At the ML-r²SCAN level, the La-Ag-Ir compound La2AgIr4 (I4/mmm) shows a reflectivity at 450 nm of 53.6 %.